Surrogate-model predictions

1. Pm(0001)/Mo(111) interface: ML-predicted r2SCAN+rVV10 work of separation W_sep 3.26 J/m^2
2. Cu2WS4(001)/tetragonal ZrO2(100) interface: ML-predicted r2SCAN+rVV10 work of separation W_sep 0.4 J/m^2